Surrogate-model predictions

{"compound": "P63/mmc Hf(0001) on P63/mmc PdTe(10-10)", "method": "ML-r²SCAN+rVV10", "interfacial work of separation [J m-2]": 3.17}
{"compound": "Im-3m Ta(110) on Fm-3m Be2C(111)", "method": "ML-r²SCAN+rVV10", "remark": "this method failed a lab check: work of separation", "interfacial work of separation [J m-2]": 3.12}
{"compound": "I4/mmm Nd2O2Te(103) on Cmcm Sr2Ta2O7(010)", "method": "ML-r²SCAN+rVV10", "interfacial work of separation [J m-2]": 0.88}
{"compound": "cubic TiIr3(110)/NaCl-type InTe(111) stack", "method": "ML-r²SCAN+rVV10", "interfacial work of separation [J m-2]": 2.69}